GdSi2O5 (Cmcm); ML-r2SCAN+U; c-axis hole effective mass: 2.08 m0
YPt4Ge (Cmmm); ML-DFT (r2SCAN); worst-axis ρ0λ: 19.2 ×10⁻¹⁶ Ω m²
Ca4BePt2O9 (Pmn21); ML-DFT (r2SCAN); hole DOS mass mdh: 5.2 m0
Nd2Zn5Pb (P-31m); ML-DFT (r2SCAN); highest plasma frequency ωp in any direction: 3.55 eV
Ba3Pd2Al4 (C2/m); ML-DFT (r2SCAN); absorptive part ε2 of the complex permittivity for 633 nm light: 11.2
La6CoPtAu (P-31c); ML-DFT (r2SCAN); spin-orbit-corrected formation energy per atom: -0.46 eV atom⁻¹
HfNi6Sn (P4/mmm); ML-DFT (r2SCAN); σ_abs/V for a small spherical nanoparticle in water at λ = 400–700 nm: 15.8 μm²/μm³
ordered La3S0.5Se1.5As (C2/m); ML-r2SCAN+rVV10; second-order elastic constant C13: 56 GPa
Hf2Cu6Ni23Ru6 (Fm-3m); ML-r2SCAN+rVV10; magnetic moment: 0.448 μ_B/atom
Sb2Mo2O7 (Pnnm); ML-r2SCAN+U and HSE06; summed IR intensity ΣI_IR: 12783 km/mol
Ti3NbZn8 (Imma); ML-DFT (r2SCAN); reflectivity at 450 nm: 47.3 %
La2Cu4InSn3 (Pm); ML-DFT (r2SCAN); solar energy absorption of an opaque layer: 44.1 %
Er2Sc3Fe (P4/mmm); ML-DFT (r2SCAN); interband ε2 at 1.5 eV: 19.6
AgAl5Te8 (P-42m); ML-r2SCAN+rVV10; estimated band gap in the presence of spin-orbit coupling: 1.12 eV
Sr5Mg5In2As4 (Ama2); ML-r2SCAN+rVV10; Debye temperature TD: 287 K
MgZn2As2 (P-3m1), at 300 K; ML-DFT (r2SCAN); lattice thermal conductivity along the c axis: 2.01 W m-1 K-1